formula; space group; case; method; formation energy of a close antisite pair [eV]
TiGe; Pnma; Ge and Ti on each other's sites, charge: 0; ML-r²SCAN; 4.2
Y₂Ag₇; Cmcm; pair of Ag_Y and Y_Ag antisite defects, charge: 0; ML-r²SCAN; 1.3
Sr2Pd2Cu15; R-3m; Cu and Pd on each other's sites, charge: 0; ML-r²SCAN; 0.0
MgPd; Pm-3m; pair of Mg_Pd and Pd_Mg antisite defects, charge: 0; ML-r²SCAN; 1.8